Ca5GaBi3S3 in Pmc2_1 / ML-r2SCAN+rVV10 / cohesive energy 4.03 eV/atom